Values estimated by a neural network for materials that may not exist (not simulated directly).

ML-r2SCAN + spin-orbit coupling run on KAu3GeS4 (No. 19) finished: linear spin-splitting coefficient for holes = 0.1811 eV Å
ML-r²SCAN run on Rh5Ge2Sb (No. 55) finished: imaginary part of the interband dielectric function at 3 eV = 13.0